Surrogate-model predictions

GaP, complex formed by the Co interstitial and the vanadium interstitial by ML-hybrid DFT (HSE06) → pairing energy (Co<sub>i</sub><sup>1+</sup> + vanadium<sub>i</sub><sup>0</sup> -> (Co<sub>i</sub>-vanadium<sub>i</sub>)<sup>1+</sup>, positive = bound) 0.58 eV
rhombohedral perovskite AlLaO<sub>3</sub>, nearest-neighbor In<sub>La</sub>–Y<sub>Al</sub> pair by ML-estimated hybrid DFT (HSE06) → pairing energy (In<sub>La</sub><sup>0</sup> + Y<sub>Al</sub><sup>1+</sup> -> (In<sub>La</sub>-Y<sub>Al</sub>)<sup>1+</sup>, positive = bound) 0.51 eV
zinc-blende GaAs [F-43m], Zr on Ga's site next to Zr on Ga's site by surrogate hybrid DFT (HSE06) → pairing energy (Zr<sub>Ga</sub><sup>1+</sup> + Zr<sub>Ga</sub><sup>1+</sup> + 2 e⁻ -> (Zr<sub>Ga</sub>-Zr<sub>Ga</sub>)<sup>0</sup>, positive = bound) -0.08 eV
wurtzite GaN [P63mc], I on N's site next to a vacancy of N by surrogate hybrid DFT (HSE06) → pairing energy (I<sub>N</sub><sup>2+</sup> + V<sub>N</sub><sup>0</sup> -> (I<sub>N</sub>-V<sub>N</sub>)<sup>2+</sup>, positive = bound) 1.06 eV
diamond (C), nearest-neighbor Be<sub>C</sub>–Pd<sub>C</sub> pair by ML-hybrid DFT (HSE06) (remark: shallow levels aren't counted) → trap level E<sub>t</sub> − E<sub>v</sub> (2-/1-) 4.74 eV
HfZrO4 [Pc], Mg on Hf's site next to a vacancy of Zr, an ordered alloy by ML-hybrid DFT (HSE06) (remark: shallow levels aren't counted) → trap level E<sub>t</sub> − E<sub>v</sub> (3-/2-) 2.01 eV
MgO, nearest-neighbor C<sub>O</sub>–Hf<sub>Mg</sub> pair by ML-estimated hybrid DFT (HSE06) (remark: shallow levels aren't counted) → trap level E<sub>t</sub> − E<sub>v</sub> (1+/2+) 2.05 eV
zircon (O<sub>4</sub>SiZr), nearest-neighbor Ti<sub>Si</sub>–V<sub>O</sub> pair by estimated hybrid DFT (HSE06) → pairing energy (Ti<sub>Si</sub><sup>1-</sup> + V<sub>O</sub><sup>0</sup> -> (Ti<sub>Si</sub>-V<sub>O</sub>)<sup>1-</sup>, positive = bound) 0.89 eV
wurtzite BeO [P63mc], F on O's site next to P on O's site by ML-hybrid DFT (HSE06) (remark: shallow levels aren't counted) → trap level E<sub>t</sub> − E<sub>v</sub> (0/1+) 2.78 eV
theta-Al2O3 [C2/m], Cd on Al's site next to F on O's site by estimated hybrid DFT (HSE06) (remark: shallow levels aren't counted) → trap level E<sub>t</sub> − E<sub>v</sub> (2-/0) 6.19 eV
InP, nearest-neighbor O<sub>P</sub>–Sc<sub>In</sub> pair by estimated hybrid DFT (HSE06) → pairing energy (neutral defects, positive = bound) 0.4 eV
sinoite (N<sub>2</sub>OSi<sub>2</sub>), nearest-neighbor I<sub>O</sub>–Mn<sub>Si</sub> pair by estimated hybrid DFT (HSE06) (remark: shallow levels aren't counted) → trap depth E<sub>c</sub> − E<sub>t</sub> (1-/0) 3.06 eV
alpha-quartz SiO2 [P3221], Al on Si's site next to interstitial C by surrogate hybrid DFT (HSE06) (remark: shallow levels aren't counted) → trap level E<sub>t</sub> − E<sub>v</sub> (0/1+) 3.49 eV
tetragonal OSn, nearest-neighbor Cu<sub>Sn</sub>–Ti<sub>Sn</sub> pair by estimated hybrid DFT (HSE06) (remark: shallow levels aren't counted) → trap level E<sub>t</sub> − E<sub>v</sub> (1-/0) 0.28 eV
Cu<sub>2</sub>O [No. 224], nearest-neighbor Li<sub>Cu</sub>–Sc<sub>Cu</sub> pair by ML-hybrid DFT (HSE06) → pairing energy (neutral defects, positive = bound) 0.13 eV
h-BN [No. 194], nearest-neighbor H<sub>i</sub>–Li<sub>i</sub> pair by surrogate hybrid DFT (HSE06) (remark: shallow levels aren't counted) → trap level E<sub>t</sub> − E<sub>v</sub> (0/2+) 1.53 eV